Estimated by a model fitted to DFT

Task: estimate the estimated hybrid DFT (HSE06) result for Be on Si's site next to K on C's site in 3C-SiC in F-43m (remark: shallow levels aren't counted).
Answer: ε(0/-1) − E_v 1.66 eV

Task: estimate the estimated hybrid DFT (HSE06) result for interstitial H next to interstitial Na in monoclinic HfO2 in P21/c.
Answer: complex binding energy (isolated defects minus complex) for Fermi level at the host's own trapped hole's level -0.09 eV